Machine-learning estimates, not calculations

compound  method  remark  interface separation energy [J/m²]
Cmcm Pd3Te2(010) on Pm-3m SrHg(110)  surrogate r2SCAN+rVV10  -  1.86
Pt$_{2}$Si(100) [I4/mmm] grown on BaWO$_{4}$(001) [I4$_{1}$/a]  surrogate r2SCAN+rVV10  this method failed a lab check: work of separation  0.56